cubic Ba₆Na₂Zn₂SiGe₅ (P4̄3m) / ML-r2SCAN meta-GGA / plasma frequency 0.6 eV
LaAl₀.₂₅Lu₀.₇₅O₃–Y₀.₅Bi₀.₅GaO₃ heterointerface on LSAT(001) / an ML model of a dielectric-dependent hybrid with spin–orbit coupling (remark: this method failed a lab check) / electron barrier from the first layer into the second -1.7 eV
monoclinic KNa₁₁BiNb₃O₁₆ (Cm), neutral oxygen vacancy defect, O-rich / ML-r2SCAN meta-GGA / defect formation energy 2.0 eV
hexagonal CoSn₄ intermetallic (P6₂22), (224̄3) surface / ML-r2SCAN meta-GGA / work function 4.3 eV
Sr0.5Pb0.5ZrO3/BaSn0.25Ti0.75O3 on SrSnO3(001) / an ML model of a dielectric-dependent hybrid with spin–orbit coupling (remark: this method failed a lab check) / electron barrier from the first layer into the second -1.6 eV
gallium nitride (101̄0)/iridium ditelluride interface / ML-r2SCAN with HSE06 band edges (remark: this method failed a lab check) / electron barrier 1.5 eV
rhombohedral Fe₂TaO₆ (iron tantalum oxide) (R3̄) / ML-r2SCAN+U / energy of formation -2.0 eV/atom
a-Pr₂O₃ on top of gallium nitride / ML-r2SCAN with hybrid band edges (remark: a learned potential made the glass; this method failed a lab check; 4f levels left out) / electron barrier 1.4 eV
orthorhombic PtInAg intermetallic (Pbca) / ML-r2SCAN+rVV10 / bulk modulus 133 GPa
monoclinic Cs₂Cl₃ (cesium chloride) (C2/m), Cs–Cl antisite pair, charge: 0 / ML-r2SCAN+rVV10 / energy to exchange two nearby atoms 2.0 eV
cubic Ca₄As₂S (Fd3̄m) / ML-HSE06 hybrid DFT / predicted band gap 2.1 eV
Si₀.₇₁₈₇₅Ge₀.₂₈₁₂₅–Si₀.₃₁₂₅Ge₀.₆₈₇₅ heterointerface on Si₀.₂₅Ge₀.₇₅(001) / ML-HSE06 with spin–orbit coupling (remark: this method failed a lab check) / hole barrier from the first layer into the second -0.2 eV
O-terminated diamond(110)/iron germanide interface / ML-r2SCAN meta-GGA / interface energy 0.2 J/m²
monoclinic Al₂Fe₄Hg₃Te₉S₃ (C2) / ML-r2SCANh / energy of formation -0.4 eV/atom
trigonal RbLiNpCl₆ (rubidium lithium neptunium chloride) (P3̄1c) / ML-r2SCAN+rVV10 / mean electron mass 43 m_e
monolayer molybdenum ditelluride on a zirconium silicon telluride electrode / ML-r2SCAN+rVV10 with HSE06 band edges (remark: this method failed a lab check) / electron barrier 1.2 eV